Predictions of a model fitted to DFT for materials that may not exist (not first-principles results).

Crystal	Symmetry	System	Theory	Remark	Result
YZn2As2PO7	R3	Zn vacancy, in the growth that favours it most	ML-r2SCAN with HSE06 band edges	further charges may be stable	energy of defect formation with the Fermi level at the gap centre 1.6 eV
Mg6SnO8	Fm-3m	oxygen vacancy (V_O), under the most favorable growth conditions for the defect	ML-r2SCAN with HSE06 band edges	further charges may be stable	energy of defect formation with the Fermi level at the gap centre 2.3 eV
HfO2	P21/c	magnesium at the hafnium position (Mg_Hf)	an ML model of the study of a defect (r2SCAN, against HSE06's band edges, with one trapped carrier's self-interaction removed)	further charges may be stable	defect formation energy E_f (E_F at midgap, most favorable chemical potentials) 0.1 eV
ordered CdSe0.25S0.75	Pmn21	vanadium at the cadmium position, under the most favorable growth conditions for the defect	ML-r2SCAN+rVV10 with HSE06 band edges	further charges may be stable	energy of defect formation with the Fermi level at the gap centre 0.7 eV
CaZrO3	Pnma	beryllium interstitial (Be_i)	an ML model of the study of a defect (r2SCAN, against HSE06's band edges, with one trapped carrier's self-interaction removed)	further charges may be stable	defect formation energy E_f (E_F at midgap, most favorable chemical potentials) -1.3 eV
Cu2AlBSe4	I-4	copper on the aluminum site (Cu_Al), under the most favorable growth conditions for the defect	ML-r2SCAN with HSE06 band edges	further charges may be stable	energy of defect formation with the Fermi level at the gap centre -0.5 eV
Ra4As6O19	I23	rubidium at the radium position (Rb_Ra), under the most favorable growth conditions for the defect	ML-r2SCAN with HSE06 band edges	further charges may be stable	energy of defect formation with the Fermi level at the gap centre 1.0 eV
BaY2Si2O7F2	P-1	hydrogen interstitial (H_i), under the most favorable growth conditions for the defect	ML-r2SCAN with HSE06 band edges	further charges may be stable	energy of defect formation with the Fermi level at the gap centre 1.4 eV
ordered Ga0.75Al0.25Sb	P-43m	aluminum vacancy (V_Al), under the most favorable growth conditions for the defect	ML-r2SCAN with HSE06 band edges	further charges may be stable	energy of defect formation with the Fermi level at the gap centre 2.0 eV
Ba8Hf3Zr5O24	R-3m	oxygen self-interstitial (O_i), under the most favorable growth conditions for the defect	ML-r2SCAN with HSE06 band edges	further charges may be stable	energy of defect formation with the Fermi level at the gap centre 1.4 eV
Sn3IrO8	Pmmm	iridium vacancy (V_Ir), under the most favorable growth conditions for the defect	ML-r2SCAN with HSE06 band edges	further charges may be stable	energy of defect formation with the Fermi level at the gap centre 5.4 eV
Sr2CaBN3	P4/mmm	C on N's site, in the growth that favours it most	ML-r2SCAN with HSE06 band edges	further charges may be stable	energy of defect formation with the Fermi level at the gap centre 1.2 eV
Si6As8Se3	P3m1	selenium vacancy (V_Se), under the most favorable growth conditions for the defect	ML-r2SCAN with HSE06 band edges	further charges may be stable	energy of defect formation with the Fermi level at the gap centre 1.6 eV
ZrZnTeO4	Pm	aluminum interstitial (Al_i)	an ML model of the study of a defect (r2SCAN, against HSE06's band edges)	further charges may be stable	defect formation energy E_f (E_F at midgap, most favorable chemical potentials) 4.3 eV
Cu6Zn3Sn3Se4S8	Cm	Mg on Cu's site, in the growth that favours it most	ML-r2SCAN with HSE06 band edges	further charges may be stable	energy of defect formation with the Fermi level at the gap centre 0.5 eV
DyBi2O4Br	P4/mmm	Br on O's site, in the growth that favours it most	ML-r2SCAN with HSE06 band edges	further charges may be stable	energy of defect formation with the Fermi level at the gap centre 2.2 eV
AgZnPO4	P21/c	Mn on Zn's site, in the growth that favours it most	ML-r2SCAN with HSE06 band edges	further charges may be stable	energy of defect formation with the Fermi level at the gap centre 0.5 eV
fischesserite Ag3AuSe2	-	lithium at the selenium position (Li_Se), under the most favorable growth conditions for the defect	ML-r2SCAN with HSE06 band edges	further charges may be stable	energy of defect formation with the Fermi level at the gap centre 1.2 eV
La3MoS6	P2/m	As on S's site, in the growth that favours it most	ML-r2SCAN+rVV10 with HSE06 band edges	further charges may be stable	energy of defect formation with the Fermi level at the gap centre 1.2 eV
Cs2AgVTeS3	Cc	vanadium vacancy (Vac_V), under the most favorable growth conditions for the defect	ML-r2SCAN+rVV10 with HSE06 band edges	further charges may be stable	energy of defect formation with the Fermi level at the gap centre 1.7 eV
K5ScO4	Immm	Sc on K's site, in the growth that favours it most	ML-r2SCAN with HSE06 band edges	further charges may be stable	energy of defect formation with the Fermi level at the gap centre 0.6 eV
HfPO3N	P41	hydrogen interstitial (H_i)	an ML model of the study of a defect (r2SCAN, against HSE06's band edges, with one trapped carrier's self-interaction removed)	further charges may be stable	defect formation energy E_f (E_F at midgap, most favorable chemical potentials) 1.6 eV
NdPS	Pnma	F on S's site, in the growth that favours it most	ML-r2SCAN with HSE06 band edges	further charges may be stable	energy of defect formation with the Fermi level at the gap centre 0.5 eV
KNaLaSbO5	P4/nmm	potassium vacancy (V_K), under the most favorable growth conditions for the defect	ML-r2SCAN with HSE06 band edges	further charges may be stable	energy of defect formation with the Fermi level at the gap centre 0.4 eV
Ba2SrGa2P4	C2/m	strontium on the gallium site (Sr_Ga), under the most favorable growth conditions for the defect	ML-r2SCAN with HSE06 band edges	further charges may be stable	energy of defect formation with the Fermi level at the gap centre 1.6 eV
Cu2InGaTe2Se2	C2	iridium at the tellurium position (Ir_Te), under the most favorable growth conditions for the defect	ML-r2SCAN+rVV10 with HSE06 band edges	further charges may be stable	energy of defect formation with the Fermi level at the gap centre 2.4 eV
BiOCl	P4/nmm	mercury at the bismuth position (Hg_Bi), under the most favorable growth conditions for the defect	ML-r2SCAN+rVV10 with HSE06 band edges	further charges may be stable	energy of defect formation with the Fermi level at the gap centre 0.9 eV
SrLaInO4	Pca21	beryllium interstitial (Be_i), under the most favorable growth conditions for the defect	ML-r2SCAN with HSE06 band edges	further charges may be stable	energy of defect formation with the Fermi level at the gap centre 1.2 eV
Li2BeZnAs2	I-42d	lithium vacancy (V_Li), under the most favorable growth conditions for the defect	ML-r2SCAN with HSE06 band edges	further charges may be stable	energy of defect formation with the Fermi level at the gap centre -0.4 eV
MgZn3Se4	I-42m	interstitial H	an ML model of the study of a defect (r2SCAN, against HSE06's band edges)	further charges may be stable	defect formation energy E_f (E_F at midgap, most favorable chemical potentials) 2.0 eV
InAs	P63mc	interstitial Li	an ML model of the study of a defect (r2SCAN+rVV10, against HSE06's band edges)	further charges may be stable	defect formation energy E_f (E_F at midgap, most favorable chemical potentials) -0.2 eV
Cu2HgSiSe2S2	Fmm2	interstitial Ni, in the growth that favours it most	ML-r2SCAN with HSE06 band edges	further charges may be stable	energy of defect formation with the Fermi level at the gap centre 1.6 eV